Al20Cr2Ce [No. 227], (100)-oriented surface by ML-r2SCAN meta-GGA -> surface energy 1.18 J/m²
CuTe3Pd7Pt [No. 186], Te_Pd + Pd_Te antisite pair, charge: 0 by ML-r2SCAN meta-GGA -> energy to exchange two nearby atoms 1.96 eV